# Neural-network predictions

Crystal, Space group, System, Theory, Remark, Result
ScP/SiGe (110) contact, -, -, ML-DFT (r2SCAN), -, energy per unit interface area 1.01 J m⁻²
Ca5SnTe6, No. 12, -, ML-r2SCAN and r2SCAN+rVV10, -, static εr 17.7
"a-As–Sb–Te–Se (11 at.% As, 13 at.% Sb, 56 at.% Te and 20 at.% Se)", -, -, ML-r2SCAN with HSE06's shift, a learned potential made the glass; this method failed a lab check, predicted Eg (Tauc) 0.68 eV
Sr6Hf2Ga6Se2I5, No. 8, (20-1)-oriented surface, ML-DFT (r2SCAN), -, vacuum work function 3.21 eV
PbZrO3/SrHfO3 on KTa0.5Sb0.5O3(001), -, -, an ML model of a dielectric-dependent hybrid+SOC, this method failed a lab check, Ec(SrHfO3) - Ec(PbZrO3) 1.85 eV
P21/m TiS3(10-1) on P-3m1 MgI2(0001), -, -, ML-r2SCAN+rVV10, this method failed a lab check, work of separation (WoS) 0.22 J m⁻²
amorphous Y39Hf38La23 oxynitride with 13% N, -, -, ML-r2SCAN with HSE06's shift, a learned potential made the glass; this method failed a lab check, predicted Eg (Tauc) 3.97 eV
CaYAgSe2Te, No. 63, "(001)-oriented surface, from the bulk band edges", ML-hybrid DFT (HSE06), -, ionization potential (IP) 5.27 eV
Pa-3 SrN2O6(111) on P-3m1 HfS2(0001), -, -, ML-r2SCAN+rVV10, this method failed a lab check, work of separation (WoS) 0.17 J m⁻²
Zn2GaPN4, No. 82, interstitial nitrogen (N(i)), ML-hybrid DFT (HSE06), further charges may be stable, (−/0) thermodynamic transition level above the valence band edge 2.79 eV
F-43m ZnTe(100) on R-3m RbLuSe2(0001), -, -, ML-r2SCAN+rVV10, this method failed a lab check, work of separation (WoS) 0.23 J m⁻²
LiIn4P3S2, I-4m2, temperature: 300, ML-r2SCAN+rVV10, -, "isotopically pure average lattice thermal conductivity at room temperature (r2SCAN, BTE) 14.5 W/m-K"